- YRh contact on AlGaAs₂ (110): ML-r2SCAN with HSE06 band edges (remark: this method failed a lab check) p-type SBH 1.02 eV
- As₂BeFe₂ (P2₁/m): ML-r2SCAN spin polarization of the current 27 %
- CoIrP (R-3): ML-r2SCAN density of states at the Fermi level with spin-orbit coupling 0.390 per eV per atom
- AuNbNi (C2/m): ML-r2SCAN 44 component of the elastic stiffness tensor in Voigt notation 85.0 GPa
- strontium dioxide (SrO₂) (C2/c): ML-r2SCAN mean LO phonon frequency ωLO 46.1 meV
- amorphous Fe59B16Co25: ML-r2SCAN (remark: a learned potential made the glass) average number of nearest neighbors per atom 12.4
- Fe₅Mn₆Si (Immm): ML-r2SCAN 44 component of the elastic stiffness tensor in Voigt notation 100.7 GPa
- O₅SeTm₂ (P2₁/c): ML-r2SCAN Young modulus 134 GPa